ClOF3 (space group I41/a) | ML-r2SCAN meta-GGA | ε∞ (r2SCAN) 2.5
LaRhO3 (space group P31c) | ML-HSE06 hybrid DFT | ε_inf 6.7
Ga2GeO4 (space group Ama2) | ML-HSE06 hybrid DFT | ε_inf 3.4
tetragonal Ga4Nb3Sr3Ba3Sb3O24 (space group I-4) | ML-r2SCAN meta-GGA | ε_inf 4.8
TmLiP2Se6 (space group P-31c) | ML-HSE06 hybrid DFT | ε_inf 5.8
cubic UPaCs2O6 (space group Fm-3m) | ML-HSE06 hybrid DFT | ε_inf 4.2
trigonal Bi2Ga3In6AlP12 (space group P3m1) | ML-r2SCANh | ε_inf 10
tetragonal C8H5BrO3 (space group P-4m2) | ML-r2SCAN meta-GGA | ε∞ (r2SCAN) 2.9